According to ML-r2SCAN+U and HSE06, FrCrF<sub>4</sub> (P-62m, hexagonal) has a largest longitudinal d of 0 pC/N.